crystal, symmetry, functional, negative of the ratio of the real to the imaginary part of the permittivity at 633 nm
tetragonal BaRhAgY2, "P4/nmm, tetragonal", ML-r2SCAN+rVV10, 0.23
orthorhombic LaIrIn2, "Cmcm, orthorhombic", ML-DFT (r2SCAN), 0.00
orthorhombic YBaPt2Zn4, "Amm2, orthorhombic", ML-DFT (r2SCAN), 0.45
monoclinic Y4ZnPSe2, "P2/m, monoclinic", ML-r2SCAN+rVV10, 0.02
trigonal Sr3In3Bi3Ir2Pt6, "P3m1, trigonal", ML-DFT (r2SCAN), 0.25
orthorhombic RhAuZn6, "Pmm2, orthorhombic", ML-DFT (r2SCAN), 0.47
orthorhombic Ca4Zn10Ni5Pd5, "Imm2, orthorhombic", ML-DFT (r2SCAN), 0.58
tetragonal ScCu2In4, "P4/mmm, tetragonal", ML-DFT (r2SCAN), 0.08
orthorhombic BaGa2AlSi, "Imm2, orthorhombic", ML-DFT (r2SCAN), 0.02
tetragonal La10Mg2Co4Sn15Rh15, "P4_2/mmc, tetragonal", ML-DFT (r2SCAN), 0.05
cubic ScHfW4, "F-43m, cubic", ML-DFT (r2SCAN), 0.00
Hf3Ti8Mn6Al5Mo2, Pmmm, ML-DFT (r2SCAN), 0.03
monoclinic Zn3Ni4Te12Pt, "C2, monoclinic", ML-r2SCAN+rVV10, 0.20
La6Nb2Si3Ru4, C2/c, ML-DFT (r2SCAN), 0.00
Mg3Ir2, P4/mmm, ML-DFT (r2SCAN), 0.35
tetragonal Mg3Nb15Sn2, "P-4m2, tetragonal", ML-DFT (r2SCAN), 0.16
monoclinic Sr2IrSnIn4, "Cm, monoclinic", ML-DFT (r2SCAN), 0.05
cubic InGaGe, "F-43m, cubic", ML-DFT (r2SCAN), 2.22
cubic Po, "Im-3m, cubic", ML-DFT (r2SCAN), 5.03
trigonal PtAuGa2, "P321, trigonal", ML-DFT (r2SCAN), 0.13
monoclinic MgGa2TaN4, "P2/m, monoclinic", ML-DFT (r2SCAN), 0.00
Nd5Si2B2S7, P-1, ML-DFT (r2SCAN), 0.00
ZrPtCuAl, F-43m, ML-DFT (r2SCAN), 0.08
La3In7As4, C2/m, ML-DFT (r2SCAN), 0.06